Estimated by a model fitted to DFT

α-quartz SiO2 [P3221], Ca on Si's site next to interstitial vanadium (V, which isn't a vacancy) by ML-predicted HSE06 hybrid DFT (remark: shallow levels aren't counted) -> E_c − ε(+/0) 4.6 eV
4H-SiC, nearest-neighbor Br_{Si}–Fe_{i} pair by ML-predicted HSE06 hybrid DFT (remark: shallow levels aren't counted) -> E_c − ε(2+/+) 1.86 eV
zircon-type HfSiO4, nearest-neighbor La_{Hf}–V_{O} pair by estimated HSE06 hybrid DFT (remark: shallow levels aren't counted) -> E_c − ε(2+/+) 7.24 eV
rutile TiO2 [P4_2/mnm], complex of a B-on-Ti substitution and vanadium in an interstitial position by ML-HSE06 hybrid DFT (remark: shallow levels aren't counted) -> E_c − ε(3+/2+) 2.92 eV
β-Si3N4, nearest-neighbor Nb_{Si}–Ti_{Si} pair by ML-estimated HSE06 hybrid DFT (remark: shallow levels aren't counted) -> E_c − ε(+/0) 3.02 eV
monoclinic Ga2O3, nearest-neighbor Al_{Ga}–Cu_{Ga} pair by estimated HSE06 hybrid DFT (remark: shallow levels aren't counted) -> E_c − ε(+/0) 3.59 eV
rutile SnO2 [P4_2/mnm], nearest-neighbor Ta_{Sn}–C_{i} pair by ML-estimated HSE06 hybrid DFT (remark: shallow levels aren't counted) -> E_c − ε(3+/+) 0.74 eV
zinc-blende GaAs [F-43m], O on As's site next to interstitial Fe by ML-estimated HSE06 hybrid DFT (remark: shallow levels aren't counted) -> E_c − ε(+/0) 0.69 eV
HfO2 [Pca2_1], nearest-neighbor Br_{O}–Re_{Hf} pair by ML-predicted HSE06 hybrid DFT (remark: shallow levels aren't counted) -> E_c − ε(2-/3-) 0.85 eV
cubic Y2O3, nearest-neighbor Li_{Y}–Li_{i} pair by surrogate HSE06 hybrid DFT (remark: shallow levels aren't counted) -> E_c − ε(2+/+) 5.17 eV
HfZrO4 [Pc], nearest-neighbor Fe_{Hf}–Y_{Hf} pair, long-range-ordered alloy by ML-predicted HSE06 hybrid DFT (remark: shallow levels aren't counted) -> E_c − ε(-/2-) 4.25 eV
diamond-cubic Ge, nearest-neighbor Zn_{Ge}–V_{Ge} pair by estimated HSE06 hybrid DFT (remark: shallow levels aren't counted) -> E_c − ε(0/-) 0.69 eV
B4 ZnO, complex of an Al-on-Zn substitution and vanadium in an interstitial position by surrogate HSE06 hybrid DFT (remark: shallow levels aren't counted) -> E_c − ε(4+/3+) 1.73 eV
diamond cubic Si [Fd-3m], interstitial C next to interstitial Co by estimated HSE06 hybrid DFT (remark: shallow levels aren't counted) -> E_c − ε(0/-) 0.27 eV
zinc-blende AlAs [F-43m], interstitial Cl next to interstitial H by surrogate HSE06 hybrid DFT (remark: shallow levels aren't counted) -> E_c − ε(0/2-) 0.27 eV
corundum (Al2O3), nearest-neighbor Cu_{i}–O_{i} pair by ML-HSE06 hybrid DFT (remark: shallow levels aren't counted) -> E_c − ε(3+/2+) 7.32 eV
diamond (C), nearest-neighbor Mo_{C}–Pt_{C} pair by ML-predicted HSE06 hybrid DFT (remark: shallow levels aren't counted) -> E_c − ε(0/-) 1.27 eV
zircon (ZrSiO4), nearest-neighbor Ge_{Zr}–V_{Zr} pair by surrogate HSE06 hybrid DFT (remark: shallow levels aren't counted) -> E_c − ε(0/2-) 4.84 eV
monoclinic ZrO2 [P2_1/c], nearest-neighbor As_{Zr}–In_{Zr} pair by ML-estimated HSE06 hybrid DFT (remark: shallow levels aren't counted) -> E_c − ε(2-/4-) 0.45 eV